Estimates from a network trained on simulations for known or invented materials (not first-principles results)

Calculations on SrSb2O9V2 (#62) with ML-r2SCAN+U yield a splitting between the top valence band and the next same-spin band of 0.00 eV.